Surrogate-model predictions

compound, theory, remark, result
MgS(100) on SrSnO₃(101), ML-r2SCAN+rVV10, -, work of interfacial separation 0.96 J/m^2
BaSnO₃(100) on AgScO₂(011̄2), ML-r2SCAN+rVV10, -, work of interfacial separation 1.2 J/m^2
AlB2-type YSi₂(112̄0) on MgAg(100), ML-r2SCAN+rVV10, -, work of interfacial separation 1.55 J/m^2
R-3m BaSiF6(10-10) on I41/a HfGeO4(001), ML-r2SCAN+rVV10, -, work of interfacial separation 0.56 J/m^2
Ti₃AlC(100) on KBr(100), ML-r2SCAN+rVV10, this method failed a lab check: work of separation, work of interfacial separation 0.45 J/m^2
HfSe₃(101̄) on Cs₂ZrCl₆(110), ML-r2SCAN+rVV10, -, work of interfacial separation 0.25 J/m^2
YMg(110) on ZrGe₂(010), ML-r2SCAN+rVV10, -, work of interfacial separation 2.92 J/m^2
Pm-3m LuPd(110) on Fm-3m PbF2(110), ML-r2SCAN+rVV10, this method failed a lab check: work of separation, work of interfacial separation 1.78 J/m^2
Ti(101̄0) on RbTbS₂(101̄4), ML-r2SCAN+rVV10, this method failed a lab check: work of separation, work of interfacial separation 1.76 J/m^2
Pm-3m YMg(111) on Pa-3 RuTe2(100), ML-r2SCAN+rVV10, this method failed a lab check: work of separation, work of interfacial separation 2.59 J/m^2
Ru₂Si(100) on CuSbS₂(001), ML-r2SCAN+rVV10, this method failed a lab check: work of separation, work of interfacial separation 2.77 J/m^2
MnTiO₃(0001) on SrCaGe(100), ML-r2SCAN+rVV10, -, work of interfacial separation 1.84 J/m^2
Fd-3m YNi2(110) on Fm-3m Au(110), ML-r2SCAN+rVV10, -, work of interfacial separation 3.48 J/m^2
P63/mmc Ti2GaC(0001) on R-3 MgPdF6(01-12), ML-r2SCAN+rVV10, this method failed a lab check: work of separation, work of interfacial separation 8.04 J/m^2
NbSi₂(101̄0) on HgCdTe₂(100) [zincblende (110)], ML-r2SCAN+rVV10, this method failed a lab check: work of separation, work of interfacial separation 1.58 J/m^2
R-3m NaInS2(10-14) on C2/c Bi2Se3O10(100), ML-r2SCAN+rVV10, -, work of interfacial separation 0.38 J/m^2
Pnma PtSi(101) on Fm-3m Li2S(111), ML-r2SCAN+rVV10, this method failed a lab check: work of separation, work of interfacial separation 0.81 J/m^2
Fm-3m InTe(110) on Fm-3m Co(111), ML-r2SCAN+rVV10, -, work of interfacial separation 1.91 J/m^2
Nb(110) on top of rock salt-type KBr(110), ML-r2SCAN+rVV10, this method failed a lab check: a work of adhesion's change between two substrates, work of separation (WoS) 0.52 J/m^2
TiSi₂(021) [Cmcm] on Ba₂NF(011̄2), ML-r2SCAN+rVV10, this method failed a lab check: work of separation, work of interfacial separation 0.74 J/m^2
P63/mmc MoSe2(0001) on P4/nmm LaSF(101), ML-r2SCAN+rVV10, -, work of interfacial separation 0.27 J/m^2
Nb₃Au(100) on TmOI(001), ML-r2SCAN+rVV10, this method failed a lab check: work of separation, work of interfacial separation 1.04 J/m^2
Zr₅Ge₃(101̄0) on FePd(001), ML-r2SCAN+rVV10, -, work of interfacial separation 4.02 J/m^2
Ag₃Sn(001) on ZrGe₂(010), ML-r2SCAN+rVV10, -, work of interfacial separation 1.82 J/m^2